Rough figures, taken from calculations and perturbed at random

Within approximate HSE06, Ge on the C sublattice in the first coordination shell of a single Ge atom replacing C in diamond is found to have a location of ε(+1/0) above the valence band edge of 0.81 eV. Al on Ga's site next to Be on Ga's site in monoclinic Ga2O3 was studied in approximate HSE06, where its 0/-1 level, VBM-referenced equals 1.35 eV.